Every entry in this file is a machine-learned estimate of what the listed functional would return, not a calculated or measured result. Some random noise has been added.

The attachment energy (one extra neutral interstitial joining a neutral cluster, positive if bound) obtained with estimated HSE06 for Zr at an interstitial site trapped by a single Sb4V defect in silicon is 1.4 eV.
For a complex of C on a host lattice site and In on the Si sublattice at nearest-neighbour separation in silicon, the pair binding energy (energy of the isolated neutral defects minus that of the neutral pair) at the estimated HSE06 level of theory is 1.1 eV.
Applied to a complex of In substituting for Ge and the Ag_Si substitutional defect at nearest-neighbour separation in SiGe, ordered as zinc blende (the real alloy is random), estimated HSE06 gives the binding energy (energy released when two neutral defects form a neutral pair) as 1.0 eV.
Note that the estimated HSE06 incremental interstitial binding energy for an interstitial Mn atom attached to a complex of one vacancy and one B on adjoining lattice sites in silicon (remark: all defects neutral) is about 3.9 eV.
We consider the MgB3V complex in silicon (remark: all defects neutral), for which the estimated HSE06 total vacancy-dopant binding energy is about 3.4 eV.
The estimated HSE06 binding energy (neutral pair relative to its separate neutral parts, positive if bound) for the first-neighbour pair formed by the Br-on-Si substitution and an interstitial Ag atom in silicon is 1.26 eV.
